Estimates, from a fitted model

# ML-estimated Debye temperature [K]; ML-estimated thermal conductivity [W/(m K)]; ML-estimated rigidity modulus [GPa]
Sc5Ir2 243, 2.91, 27.4
SmInGa2 239, 30.7, 32.3
Cu2.96Ag0.04SbSe4 237, 2.50, 22.1
Sm4NiBr 186, 0.80, 18.8
Cu2EuP2 296, 11.0, 46.5
Mg9Sn4 344, 5.6, 31.3
VAgNiO4 (No. 62) 381, 1.73, 38.9
Pt3NiGe8 273, 17.0, 47.6